Machine-learning estimates, not calculations

Within surrogate r2SCAN+rVV10, bcc Mo (110)/tetragonal CrO2 (110) is found to have a work of separation per unit area of 3 J/m2.
Within surrogate r2SCAN+rVV10, half-Heusler TmNiSb (110)/tetragonal Ba2PbO4 (001) is found to have a work of separation per unit area of 1.8 J/m2.
cubic TaN (100)/fcc Co (110) was studied in surrogate r2SCAN+rVV10, where its work of separation per unit area equals 2.6 J/m2.
Within surrogate r2SCAN+rVV10, Td-TaIrTe4 (001)/orthorhombic ScSi (010) is found to have a work of separation per unit area of 1.1 J/m2.
hexagonal SrCuAs (11-20)/cubic PbSe (111) was studied in surrogate r2SCAN+rVV10, where its work of separation per unit area equals 1.1 J/m2.
Within surrogate r2SCAN+rVV10, Fm-3m Al(111) on R-3m KSmS2(10-14) (remark: this method failed a lab check: work of separation) is found to have a work of separation per unit area of 0.7 J/m2.
B-terminated HfB2 (0001) with a Ni (001) overlayer was studied in surrogate r2SCAN+rVV10 (remark: this method has passed no lab check, and failed one on pairs that react), where its interface separation energy equals 5.4 J/m2.
Within surrogate r2SCAN+rVV10, trigonal Ag2F (10-10)/monoclinic ZrTe3 (001) is found to have a work of separation per unit area of 0.7 J/m2.
tetragonal NbAs (001)/tetragonal ZrAl3 (001) was studied in surrogate r2SCAN+rVV10, where its work of separation per unit area equals 3.4 J/m2.
Within surrogate r2SCAN+rVV10, trigonal Nd2O2Se (0001)/SiO2 (001) [I-42d] is found to have a work of separation per unit area of 2.3 J/m2.
Within surrogate r2SCAN+rVV10, cubic HfRu (111)/cubic Fe4N (111) is found to have a work of separation per unit area of 4.2 J/m2.
Within surrogate r2SCAN+rVV10, hexagonal NbB2 (10-11)/hexagonal TaSi2 (0001) is found to have a work of separation per unit area of 3.5 J/m2.